bilayer ScPSe4 by ML-r²SCAN+rVV10 (remark: this method failed a lab check) -> work of separation 0.249 J/m²
amorphous Sb3Se73Hf24 by ML-r²SCAN+rVV10 (remark: a learned potential made the glass) -> formation energy -0.97 eV/atom
largely disordered TiTl/amorphous HfO2 interface by ML-r²SCAN (remark: a learned potential made the glass; this method failed a lab check) -> effective work function 3.68 eV
Li2LaNdTe4 (P2/m), (31-1) surface by ML-r²SCAN (remark: 4f levels left out) -> ionization energy 5.04 eV